KTi2H2F11 (P-1, #2), (-111) slab; ML-DFT-r2SCAN; ionization energy: 10.17 eV
tetragonal Ba<sub>2</sub>RaSiO<sub>5</sub>(101) surface (I4/mcm); ML-DFT-r2SCAN; ionization energy: 3.98 eV
triclinic Bi<sub>12</sub>HfO<sub>20</sub>(1-10) surface (P1); ML-DFT-r2SCAN; ionization energy: 5.10 eV
trigonal Ca<sub>5</sub>Sb<sub>4</sub>O<sub>15</sub>(0001) surface (P-3m1); ML-DFT-r2SCAN; ionization energy: 5.74 eV
LiNiTaO4 (P4322), (110) surface; ML-r2SCAN+U; ionization energy: 5.98 eV
monoclinic BiHo<sub>3</sub>S<sub>6</sub>(30-1) surface (P2<sub>1</sub>/m); ML-DFT-r2SCAN (remark: 4f levels left out); ionization energy: 5.88 eV
orthorhombic C<sub>5</sub>H<sub>5</sub>NO<sub>4</sub>S(310) surface (P2<sub>1</sub>2<sub>1</sub>2<sub>1</sub>); ML-DFT-r2SCAN; ionization energy: 6.62 eV
TaO(AsO4) (Pnma), (100) surface; ML-DFT-r2SCAN; ionization energy: 8.92 eV